All values below are estimates from a machine-learned model of what the named method would give, not calculations or measurements. Some random noise has been added.

For reference, the ML-predicted HSE pairing energy (neutral pair from neutral constituents, positive = bound) for the Cr-Pt pair (Cr_{i}–Pt_{i}) in zincblende SiGe (alloy with ordered site occupancy) is 1.2 eV.
For reference, the ML-predicted HSE binding energy of the complex (positive if bound) for neutral pair from neutral constituents for Be on Ge's site next to In on Ge's site in zinc-blende SiGe (F-43m, an ordered alloy) is about 0.4 eV.
In the case of a pair made of silicon-site platinum and silicon-site nickel (PtSi–NiSi) in zincblende Si₀.₅Ge₀.₅ (ordered arrangement of the alloy atoms), the binding energy (positive if they attract) (between neutral defects) from ML-predicted HSE is about 0.2 eV.
Result for a vacancy whose nearest neighbours include one In and three Se in diamond-cubic germanium, ML-predicted HSE level, cluster binding energy (isolated neutral vacancy and dopants minus the neutral cluster): 6.86 eV.
For the defect in α-germanium made by adding an extra Hf atom between lattice sites to a monovacancy with two P substituted in its first shell (remark: all defects neutral), the incremental interstitial binding energy at the ML-predicted HSE level of theory is 3.7 eV.
[ML-predicted HSE] The binding energy of the complex for neutral pair from neutral constituents (positive = bound) for an O substitutional on Ge complexed with a H interstitial defect in zinc blende Si0.5Ge0.5 (modeled as an ordered alloy) is 2.4 eV.
ML-predicted HSE Eb (positive means attraction) for neutral defects for a Zn–Sc defect pair (Zn_{i}–Sc_{Ge}) in zinc-blende GeSi (F-43m, an ordered alloy): 3.4 eV.
For the E_bind for neutral defects (positive = bound) of Hf on Si's site next to interstitial Mn in zinc-blende SiGe (F-43m, an ordered alloy), ML-predicted HSE yields about 0.8 eV.
[ML-predicted HSE] The pairing energy (energy released on pairing) for neutral pair from neutral constituents for Cd on Ge's site next to In on Ge's site in diamond-cubic Ge (Fd-3m) is 0.4 eV.
The ML-predicted HSE number for the E_bind for neutral pair from neutral constituents (energy cost of separating the pair) of the aluminum-scandium pair (Al_Ge–Scᵢ) in zinc-blende Si₀.₅Ge₀.₅ (F4̄3m, ordered alloy phase) is 1.7 eV.
The ML-predicted HSE value of the E_bind for neutral pair from neutral constituents (> 0 is attractive) for a pair made of Cu in an interstitial position and Li in an interstitial position in Ge (germanium) is 0.7 eV.
